Neural-network predictions for real and hypothetical materials

Task: estimate the ML-r2SCAN result for Ba3YPtRuO9 (space group C2/m) (at 300 K).
Answer: median lifetime (heat carriers) 4.9 ps

Q: What does ML-r²SCAN+rVV10 give for Ga2SnS (space group I-42d) (at 300 K)?
A: The median lifetime (heat carriers) is 45 ps.

Q: What does ML-r²SCAN+rVV10 give for Ba3BSb3 (space group Pnma) (at 300 K)?
A: The median lifetime (heat carriers) is 10.0 ps.

Task: estimate the ML-r2SCAN result for Sr2Zn2SbS5 (space group C2/m) (at 300 K).
Answer: median lifetime (heat carriers) 4.5 ps

Q: What does ML-r2SCAN give for Bi2CoF6 (space group Pnnm) (at 300 K)?
A: The median lifetime (heat carriers) is 6.1 ps.

Task: estimate the ML-r2SCAN result for Pb2InPaS6 (space group P21/c) (at 300 K).
Answer: median lifetime (heat carriers) 9.8 ps

Task: estimate the ML-r2SCAN result for MgZn7S8 (space group F-43m) (at 300 K).
Answer: median lifetime (heat carriers) 101 ps

Q: What does ML-r2SCAN give for WTeO6 (space group Imma) (at 300 K)?
A: The median lifetime (heat carriers) is 15.5 ps.